Task: estimate the ML-r²SCAN+rVV10 result for the In2P5 bilayer (remark: this method failed a lab check).
Answer: work of separation W_sep 0.385 J m⁻²

Q: What does ML-r²SCAN+rVV10 give for the TiOCl bilayer (remark: this method failed a lab check)?
A: The work of separation W_sep is 0.223 J m⁻².

Q: What does ML-r²SCAN+rVV10 give for the NbGeTe3 bilayer (remark: this method failed a lab check)?
A: The work of separation W_sep is 0.323 J m⁻².

Task: estimate the ML-r²SCAN+rVV10 result for the AgC3OH4Se bilayer (remark: this method failed a lab check).
Answer: work of separation W_sep 0.255 J m⁻²

Task: estimate the ML-r²SCAN+rVV10 result for bilayer InTeBr (remark: this method failed a lab check).
Answer: work of separation W_sep 0.203 J m⁻²

Task: estimate the ML-r²SCAN+rVV10 result for bilayer HfNCl (remark: this method failed a lab check).
Answer: work of separation W_sep 0.251 J m⁻²

Q: What does ML-r²SCAN+rVV10 give for the Te2PdSe6 bilayer (remark: this method failed a lab check)?
A: The work of separation W_sep is 0.339 J m⁻².

Q: What does ML-r²SCAN+rVV10 give for the YI3 bilayer (remark: this method failed a lab check)?
A: The work of separation W_sep is 0.171 J m⁻².

Q: What does ML-r²SCAN+rVV10 give for the TiBr2 bilayer (remark: this method failed a lab check)?
A: The work of separation W_sep is 0.201 J m⁻².

Q: What does ML-r²SCAN+rVV10 give for bilayer MgAsSe3 (remark: this method failed a lab check)?
A: The work of separation W_sep is 0.242 J m⁻².

Q: What does ML-r²SCAN+rVV10 give for the LaBr2 bilayer (remark: this method failed a lab check)?
A: The work of separation W_sep is 0.201 J m⁻².

Q: What does ML-r²SCAN+rVV10 give for the GaOBr bilayer (remark: this method failed a lab check)?
A: The work of separation W_sep is 0.215 J m⁻².

Q: What does ML-r²SCAN+rVV10 give for the AgAlP2Se6 bilayer (remark: this method failed a lab check)?
A: The work of separation W_sep is 0.257 J m⁻².

Task: estimate the ML-r²SCAN+rVV10 result for bilayer Sb2Se3 (remark: this method failed a lab check).
Answer: work of separation W_sep 0.302 J m⁻²

Q: What does ML-r²SCAN+rVV10 give for the NiBi2O3Br2 bilayer (remark: this method failed a lab check)?
A: The work of separation W_sep is 0.307 J m⁻².

Task: estimate the ML-r²SCAN+rVV10 result for the AlTiSe bilayer (remark: this method failed a lab check).
Answer: work of separation W_sep 0.398 J m⁻²